Rough figures, taken from calculations and perturbed at random

{"compound": "C", "space_group": "Fd-3m", "system": "He migration by the interstitial mechanism, diamond-cubic, charge 0", "method": "approximate r2SCAN", "migration barrier for 3D diffusion [eV]": 2.41}
{"compound": "monoclinic HfO₂", "space_group": "#14", "system": "indium–silicon defect pair (In_Hf–Si_Hf)", "method": "approximate HSE06", "remark": "the host may rearrange around In_Hf–Si_Hf(+2); the host may rearrange around In_Hf(+1)", "binding energy of the complex (positive = bound) for In_Hf⁺¹ + Si_Hf⁺¹ ⇌ (In_Hf-Si_Hf)⁺² [eV]": 0.18}